Machine-learning estimates, not calculations

{"compound": "monoclinic ZrHfO₄", "space_group": "Pc", "system": "titanium–bromine complex (TiHf–BrO), an ordered alloy", "method": "surrogate hybrid DFT (HSE06)", "complex binding energy (energy released on pairing) for (Br_O-Ti_Hf)⁺¹ formed from Br_O⁺¹ + Ti_Hf⁰ [eV]": 0.59}
{"compound": "monoclinic HfO2", "space_group": "P21/c", "system": "Al on Hf's site next to B on Hf's site", "method": "ML-hybrid DFT (HSE06)", "complex binding energy (energy released on pairing) for (Al_Hf-B_Hf)⁻⁴ formed from Al_Hf⁻¹ + B_Hf⁻³ [eV]": -0.07}
{"compound": "Si2N2O", "space_group": "Cmc21", "system": "Cl on N's site next to Li on Si's site", "method": "ML-estimated hybrid DFT (HSE06)", "remark": "shallow levels aren't counted", "(+2/+1) level relative to the valence band maximum [eV]": 0.17}
{"compound": "monoclinic ZrO₂", "system": "silicon–gallium complex (SiZr–GaO)", "method": "estimated hybrid DFT (HSE06)", "remark": "shallow levels aren't counted", "(+5/+3) level relative to the valence band maximum [eV]": 1.89}
{"compound": "zinc blende GaAs", "system": "nitrogen–zinc complex (Nᵢ–Zn_Ga)", "method": "estimated hybrid DFT (HSE06)", "remark": "shallow levels aren't counted", "(0/-1) level relative to the valence band maximum [eV]": 0.75}
{"compound": "wurtzite GaN", "space_group": "P6₃mc", "system": "Reᵢ migration, q = +4", "method": "ML-estimated hybrid DFT (HSE06)", "migration barrier [eV]": 1.74}
{"compound": "hexagonal BN", "system": "sodium–fluorine complex (Naᵢ–F_N)", "method": "estimated hybrid DFT (HSE06)", "remark": "shallow levels aren't counted", "(+1/-1) level relative to the valence band maximum [eV]": 3.63}
{"compound": "cubic Cu₂O", "space_group": "Pn3̄m", "system": "lithium–molybdenum complex (Liᵢ–Mo_Cu)", "method": "ML-predicted hybrid DFT (HSE06)", "remark": "shallow levels aren't counted", "(+1/0) level relative to the valence band maximum [eV]": 1.53}